Surrogate-model predictions for known or invented materials.

IrSc2O6 in P21/c by ML-HSE06 → predicted VBM–CBM gap 1.66 eV